Rough figures, taken from calculations and perturbed at random

wurtzite GaN, nearest-neighbour configuration of C at a site normally held by Ga and the F-on-N substitution; approximate HSE06; binding energy with the Fermi level at mid-gap: 0.95 eV
sapphire (Al2O3), Cl atom occupying an O site paired with a Hf_Al substitution; approximate HSE06 (remark: Cl_O–Hf_Al(0) has rearranged away from the named sites; the host may rearrange around Cl_O–Hf_Al(0)); binding energy (positive if they attract) (Cl_O(+1) + Hf_Al(-1) → Cl_O–Hf_Al(0)): 1.79 eV
silicon, Pd atom at an interstitial site carrying total charge 0; approximate r2SCAN; energy barrier for diffusion (excluding formation) (in all three dimensions): 0.45 eV
Ru (P63/mmc), vacancy-mediated gallium diffusion, hcp, on Ru's site, paired with a vacancy of Ru; approximate r2SCAN; kinetic barrier to long-range diffusion (in all three dimensions): 2.57 eV
zircon (ZrSiO4), F atom occupying an O site next to a H atom at an interstitial site; approximate HSE06; ε(0/-1) − E_V: 6.56 eV
tetragonal SrTiO3 (I4/mcm), Mg occupying one Ti site immediately neighbouring Sc at a site normally held by Ti; approximate HSE06 (remark: sensitive to the host's soft mode; the perfect host can distort, which the reference lacks; Mg_Ti–Sc_Ti(0) has rearranged away from the named sites; the host may rearrange around Mg_Ti–Sc_Ti(0); Mg_Ti–Sc_Ti(-1) has rearranged away from the named sites; the host may rearrange around Mg_Ti–Sc_Ti(-1)); position of the 0/-1 level above the VBM: 0.2 eV
zinc-blende SiGe, Sb_Si-V_Ge pair, an ordered alloy; approximate HSE06 (remark: Sb_Si–v_Ge(-1) can rearrange into a lower defect; Sb_Si–v_Ge(-2) can rearrange into a lower defect; Sb_Si–v_Ge can rearrange into a lower defect); position of the -1/-2 level above the VBM: 1.3 eV
Hf0.5Zr0.5O2 in hafnia's polar orthorhombic form, with Hf and Zr in alternate (001) planes, interstitial H atom next to the C-on-O substitution; approximate HSE06; transition level above valence band (-1/-3): 4.84 eV
SiC (P63mc), P on interstitial sites [+3], 4H; approximate HSE06; diffusion barrier (within the (0 0 1) plane): 1.42 eV
monoclinic HfO2, substitutional La on the Hf site adjacent to interstitial Li; approximate HSE06 (remark: some electrons of La_Hf–Li_i(-2) may be the host's own; some electrons of Li_i(-1) may be the host's own); fixed-charge binding energy (q = -2): 0.26 eV
GeO2 (P42/mnm), Sb interstitial, q = +5, rutile; approximate r2SCAN; kinetic barrier to long-range diffusion (along [0 1 0]): 2.64 eV
Y2O3, Na interstitial in charge state +1, bixbyite; approximate HSE06; energy barrier for diffusion (excluding formation) (in all three dimensions): 1.23 eV
cubic Sc2O3 (Ia-3), Si atom occupying a Sc site paired with Si on the Sc site; approximate HSE06; neutral complex dissociation energy: 1.19 eV
wurtzite ZnO (P63mc), Si replacing a Zn atom paired with Sn at a Zn site; approximate HSE06; binding energy (positive if they attract) (Si_Zn(+2) + Sn_Zn(+1) + e⁻ → Si_Zn–Sn_Zn(+2)): 0.16 eV
α-quartz SiO2, C on Si's site next to interstitial Cu; approximate HSE06 (remark: C_Si–Cu_i can rearrange into a lower defect); transition level below conduction band (+2/+1): 5.6 eV
bixbyite In2O3, nearest-neighbour pair of Mo at a site normally held by In and a single O interstitial; approximate HSE06; thermodynamic charge transition level (+1/0) from the valence band: 2.37 eV